Formula; Symmetry; System; Method; Four-phonon scattering as a percentage of all scattering of heat-carrying phonons
Na2MgP4O12; P4/nbm, no. 125; evaluated at temperature T = 300 K; ML-DFT-r2SCAN; 14.9
AlSrGaO4; Imma, no. 74; evaluated at temperature T = 300 K; ML-r²SCAN+U; 8.7